README: all listed values are machine-learned estimates of what the stated method would give and should not be cited as calculations or measurements. Some random noise has been added.

In the case of TiO2-terminated strontium titanate (001) coated with titanium nitride (001), with a sheet density of 1.1e15 N atoms per cm² at the boundary (remark: this method failed a lab check: a work of adhesion's change between two substrates), the work of separation (relaxed separated slabs minus the joined interface, per unit area, with the impurity on its preferred side) from ML-predicted r²SCAN+rVV10 is 0.3 J/m².
If you need the relaxed film-substrate work of separation for rhodium (111) deposited over 8.6 atoms of S per square nanometre on dinickel boride (101) (remark: not checked against measurements), ML-predicted DFT (r2SCAN) gives 1.4 J/m².
The ML-predicted DFT (r2SCAN) prediction for the relaxed interfacial work of separation of thallium (0001) on titanium carbide (001) with 1.3e15 Cl atoms per square centimetre between them (remark: not checked against measurements) is 0.3 J/m².
The predicted work of separation (relaxed, with the impurity staying on whichever surface gives the lower energy) for TaN-terminated ditantalum nitride (10-11) coated with tungsten (110), with C at 7.8 atoms per nm² at the boundary (remark: this method has passed no lab check, and failed one on pairs that react), using ML-predicted r²SCAN+rVV10, is 3.70 J/m².
For a system consisting of nickel monosilicide (011) covered first with 5.3e14 atoms/cm² of N and then with copper (111) (remark: not checked against measurements), the ML-predicted DFT (r2SCAN) work of separation (relaxed separated slabs minus the joined interface, per unit area, with the impurity on its preferred side) is about 2.03 J/m².
Next is an overlayer of cadmium (0001) on TiO2-terminated barium titanate (001) with 3.2 O atoms per square nanometre at the buried interface (remark: not checked against measurements), where ML-predicted DFT (r2SCAN) puts the relaxed film-substrate work of separation at about 0.3 J/m².
With the ML-predicted DFT (r2SCAN) functional, the relaxed interfacial work of separation for thallium (0001)/B-terminated ditungsten boride (001) with 6.5 O atoms per square nanometre between film and substrate (remark: not checked against measurements) works out to 0.6 J/m².
Entry for the iridium (111)-on-osmium dioxide (110) interface carrying S at a coverage of 0.40 ML (remark: this method has passed no lab check, and failed one on pairs that react): ML-predicted r²SCAN+rVV10 interfacial work of separation (both surfaces relaxed, impurity retained by the one that binds it more strongly) = about 0.7 J/m².
Density functional theory with ML-predicted DFT (r2SCAN) puts the relaxed work of adhesion for the osmium (0001)-on-C54-type titanium disilicide (010) interface carrying O at 1/2 monolayer coverage (remark: not checked against measurements) at 1.67 J/m².
